Estimates, from a fitted model

# ML-estimated highest phonon frequency [cm⁻¹]
Ba4Si7NiAu2: 408
Ce0.05La0.95Br3: 170
CeCuMo3O12: 981
KNF6 [R-3]: 1126
NaSb0.6Bi1.4 [P21/c]: 153
La2B0.2566C2.3094: 1211
Eu3Al3As5: 343
Li2La2Ti3O10: 897
LuH1.96N0.018O0.002: 1249
ZrSb2O7: 879
CsFeH2SiS5: 1402
Ta3GeC: 636
Ba2CoVO6: 834
AlZnInGeP4: 430
WAs: 283
Sm2In3Tl3O9: 560
B0.3Ga0.7As: 609
KCeO4: 790
TbYbO3: 615
Ba2MnPO6: 1016
C2DyTa: 660
BaGd2CdO5 [Immm]: 618
TlPd2I5: 195
Ge0.4Sn0.6S2: 405
Tl2PdBr4: 226
Rb3Na4S13: 488
EuCeSi2: 328
YbK2MnO5: 797
Al0.03In0.97Se [R3m]: 279
PrOF: 439
Nd0.0103H0.017Ga0.0307Ge0.965O2: 1033
BaCuTe2: 166